{"compound": "interface of In0.25Ga0.75As with Si0.25Ge0.71875Sn0.03125 on InP(110)", "method": "ML-HSE06 + SOC", "remark": "this method failed a lab check", "hole barrier from the first layer into the second [eV]": -0.44}
{"compound": "Si-Al-La-O-N glass (cation ratio Si:Al:La = 55:25:20, N/(N+O) = 0.15)", "method": "ML-r²SCAN", "remark": "a learned potential made the glass", "formation energy [eV/atom]": -2.84}
{"compound": "Ta10Fe2B2MoC3", "space_group": "P4/mcc, tetragonal", "system": "(001) facet", "method": "ML-r²SCAN", "surface energy [J/m2]": 3.02}
{"compound": "film of antifluorite Ir2P (111) on monoclinic As2Te3 (001)", "method": "ML-r²SCAN+rVV10", "remark": "this method failed a lab check", "work of separation [J/m²]": 1.76}